amorphous Lu0.8Si0.2O1.37N0.15 deposited on GaN; ML-r²SCAN with hybrid band edges (remark: a learned potential made the glass; this method failed a lab check); conduction band offset (CBO, Lu0.8Si0.2O1.37N0.15 minus GaN) 1.81 eV